Task: estimate the ML-DFT-r2SCAN result for HfCoSi2Ni2Ge4 (#38).
Answer: estimated electronic band gap 0.00 eV

Q: What does ML-r2SCAN+rVV10 give for La5InSe4 (I4/m)?
A: The modulus of rigidity (G) is 34.9 GPa.

Task: estimate the ML-HSE06+SOC result for the Al0.3125Ga0.6875As/Zn0.75Cd0.25S0.625Se0.375 heterojunction, pseudomorphic on GaAs(001) (remark: this method failed a lab check).
Answer: valence band offset (first layer relative to the second layer) 1.06 eV

Task: estimate the ML-r2SCAN+rVV10 with HSE06 band edges result for Zr (0001) deposited on rhombohedral oxyfluoride-structured YOF (0001).
Answer: ΦBn 1.92 eV

Task: estimate the ML-DFT-r2SCAN result for an isolated Ge solute atom in Th (#141).
Answer: solution energy relative to the elemental solute -1.12 eV

Q: What does an ML model of a dielectric-dependent hybrid+SOC give for the PbTiO3/BiAl0.25Sc0.75O3 heterojunction, pseudomorphic on CaHfO3(001) (remark: this method failed a lab check)?
A: The conduction band offset (second layer relative to the first layer) is 0.82 eV.

Q: What does ML-DFT-HSE06 give for YScIn2B2As2O12 (#17)?
A: The estimated electronic band gap is 4.07 eV.

Task: estimate the ML-DFT-HSE06 result for Cs2TiInSeCl7 (#14).
Answer: estimated electronic band gap 2.57 eV

Task: estimate the ML-r2SCAN+U result for Na3Cu2Si2O8 (#2).
Answer: estimated electronic band gap 0.58 eV

Q: What does ML-DFT-r2SCAN give for the Se–Ga antisite pair in Ga9Se2 (#141) (charge: 0)?
A: The site-exchange energy for two neighboring atoms is 1.28 eV.

Q: What does ML-DFT-r2SCAN give for Nb2V2PbS10O (#2)?
A: The modulus of rigidity (G) is 15.3 GPa.

Q: What does ML-r2SCAN+rVV10 with HSE06 band edges give for a Cr dopant on a Sn site in CdSnP2 (#122) (remark: further charges may be stable)?
A: The (0/1−) charge transition level above the VBM is 0.87 eV.